Surrogate-model predictions

crystal; symmetry; system; functional; E_bind for Vac_Si^1- + Co_i^1+ → (Vac_Si–Co_i)^0 (energy released on pairing) [eV]
diamond cubic Si; Fd-3m; vacancy of Si next to interstitial Co; ML-estimated hybrid DFT (HSE06); 1.73